Estimates, from a fitted model

Each compound, then its ML-estimated thermal conductivity [W/(m K)]
Na$_{3}$SeNO$_{3}$ = 1.8
RbPb2Cl5 = 0.47
NaAlS$_{2}$ = 3.2
BTlTeO = 1.4
RbAgI$_{2}$ = 0.33
RbBiTe$_{2}$ = 0.68
MoN$_{2}$ = 56
In$_{2}$WO$_{6}$ = 10